Machine-learning estimates, not calculations

Q: What does ML-HSE06 give for As on O's site next to C on O's site in rock-salt MgO?
A: The binding energy (positive if they attract) (As_O(0) + C_O(+1) → As_O–C_O(+1)) is 3.11 eV.

Task: estimate the ML-HSE06 result for the nearest-neighbour configuration of the Si interstitial and the As_C substitutional defect in 3C-SiC.
Answer: binding energy of the complex formed via As_C(+1) + Si_i(0) → As_C–Si_i(+1) -0.02 eV

Q: What does ML-estimated HSE06 give for Ag on Zn's site next to C on Zn's site in wurtzite ZnO?
A: The stabilization energy of the pair in Ag_Zn(-1) + C_Zn(+2) → Ag_Zn–C_Zn(+1) is 1.51 eV.

Q: What does surrogate HSE06 give for Al in place of one Zr atom next to Se on the O site in monoclinic ZrO2?
A: The binding energy of the neutral pair is 2.14 eV.

Q: What does ML-estimated HSE06 give for P on Si's site next to interstitial Cu in silicon (remark: shallow levels aren't counted)?
A: The ε(+2/+1) above the valence band maximum is 0.53 eV.

Task: estimate the estimated r2SCAN result for C atom at an interstitial site carrying total charge +2 in Al2O3 (space group R-3c) (corundum).
Answer: rate-limiting migration barrier 2.44 eV

Task: estimate the surrogate HSE06 result for W on Y's site next to Zn on Y's site in bixbyite Y2O3.
Answer: association energy for W_Y(+2) + Zn_Y(-1) → W_Y–Zn_Y(+1) 1.02 eV

Task: estimate the estimated HSE06 result for the first-neighbour pair formed by substitutional Cl on the O site and the Mo_Ti substitutional defect in tetragonal SrTiO3 (space group I4/mcm).
Answer: binding energy evaluated at the host's own trapped hole's level -0.23 eV

Q: What does ML-predicted HSE06 give for an interstitial F atom immediately neighbouring a single C atom replacing O in ceria (CeO2) (space group Fm-3m) (remark: shallow levels aren't counted)?
A: The transition level above valence band (+1/-1) is 2.57 eV.

Task: estimate the estimated HSE06 result for a nearest-neighbor pair of a Ni atom occupying an Al site and Li at an Al site in 2H-AlN (remark: shallow levels aren't counted).
Answer: ε(+1/0) referenced to the valence band edge 0.58 eV

Q: What does ML-estimated HSE06 give for the Si vacancy paired with one Y atom in place of a host Si atom at nearest-neighbour distance in beta-Si3N4 (space group P63/m)?
A: The energy released by the reaction Y_Si(-1) + v_Si(0) → Y_Si–v_Si(-1) is 1.99 eV.

Q: What does estimated HSE06 give for a H atom at an interstitial site beside Hf on the Sn site in litharge-type SnO?
A: The neutral binding energy is 0.15 eV.

Task: estimate the surrogate HSE result for a pair made of a vacancy on the nitrogen sublattice and vanadium at an interstitial site in GaN.
Answer: pair binding energy (positive means attraction) for Fermi level in the middle of the gap 0.65 eV

Q: What does ML-predicted r2SCAN give for Br migration by the interstitial mechanism in AlAs (space group F-43m) (zinc-blende, charge +3)?
A: The migration energy is 1.61 eV.

Q: What does ML-estimated r2SCAN give for W(i) with charge 0 in zinc-blende ZnSe?
A: The migration barrier is 1.11 eV.

Q: What does surrogate HSE06 give for the Be_Hf-Ti_Hf complex in HfO2 (space group Pca21)?
A: The stabilization energy of the pair in Be_Hf(+1) + Ti_Hf(0) → Be_Hf–Ti_Hf(+1) is 0.49 eV.

Q: What does ML-predicted HSE06 give for a complex of Mg in place of one B atom and a Li_i interstitial in zinc-blende BAs?
A: The pair binding energy at total charge 0 is 0.84 eV.

Q: What does ML-estimated r2SCAN give for Co_Si + V_Si complex in NiSi (orthorhombic)?
A: The long-range migration barrier is 1.77 eV.

Q: What does estimated HSE06 give for the O vacancy paired with an extra, interstitial Co atom in rhombohedral perovskite LaAlO3 (remark: shallow levels aren't counted)?
A: The ε(+3/+2) − E_V is 3.16 eV.

Q: What does estimated HSE06 give for the first-neighbour pair formed by an empty Si lattice site and the As-on-O substitution in alpha-quartz SiO2 (space group P3221)?
A: The binding energy of the +1 complex is 8.79 eV.

Task: estimate the surrogate HSE06 result for W on Zn's site next to interstitial K in zinc-blende ZnTe.
Answer: binding energy (positive if they attract) (W_Zn(-1) + K_i(+1) → W_Zn–K_i(0)) 0.55 eV

Task: estimate the estimated HSE06 result for substitutional Be on the Hf site directly beside Al occupying one Si site in hafnon, HfSiO4 (remark: shallow levels aren't counted).
Answer: depth of the -2/-3 level below the CBM 5.13 eV

Q: What does ML-HSE06 give for interstitial P, q = +3 in In2O3 (bixbyite)?
A: The migration barrier is 1.67 eV.

Q: What does surrogate HSE06 give for a V_S vacancy beside tin at a tungsten site in bulk 2H-WS2 (remark: shallow levels aren't counted)?
A: The ε(0/-1) above the valence band maximum is 0.21 eV.

Q: What does estimated HSE06 give for the +4 state of interstitial Cr atoms in anatase TiO2?
A: The migration barrier is 1.47 eV.

Q: What does ML-predicted HSE06 give for the Ge_Ga-Fe_i pair in β-Ga2O3 (remark: shallow levels aren't counted)?
A: The +3/+2 level, VBM-referenced is 1.73 eV.

Task: estimate the surrogate r2SCAN result for S migration by the interstitial mechanism in WSe2 (space group P63/mmc) (bulk 2H, charge 0).
Answer: migration barrier 0.98 eV

Q: What does ML-predicted HSE06 give for the 1NN complex of the La_Ga substitutional defect with B substituting for Ga in zinc-blende GaAs?
A: The neutral complex dissociation energy is 0.28 eV.

Task: estimate the surrogate HSE06 result for Si at an In site next to Sr at a Zn site in crystalline InGaZnO4, with Ga and Zn ordered in rows.
Answer: binding energy for Si_In(+1) + Sr_Zn(0) → Si_In–Sr_Zn(+1) 0.36 eV

Q: What does ML-predicted r2SCAN give for Co migration by the interstitial mechanism in Cu2O (space group Pn-3m) (cuprite, charge 0)?
A: The long-range migration barrier is 0.56 eV.

Task: estimate the ML-estimated HSE06 result for an extra, interstitial H atom beside a Co interstitial in hexagonal BN.
Answer: defect-pair binding energy for Co_i(+2) + H_i(+1) → Co_i–H_i(+3) -1.82 eV

Q: What does ML-predicted HSE06 give for Ru migration by the interstitial mechanism in ZnS (space group F-43m) (zinc-blende, charge 0)?
A: The diffusion barrier is 1.03 eV.